Learned estimates of DFT results for real and hypothetical materials (not first-principles results):

cubic C (110)/CdTe (111)B heterostructure / ML-r2SCAN+rVV10 with HSE06 band edges / E_v(C) - E_v(CdTe) -0.88 eV
a-SiO₂/a-HfO₂ heterostructure with a ternary oxide interlayer of 50 cation% Pm and 50 cation% Pb / ML-r²SCAN (remark: a learned potential made the glass; this method failed a lab check; the HfO2 is largely crystalline) / threshold-voltage change (ΔV_TH) -0.759 V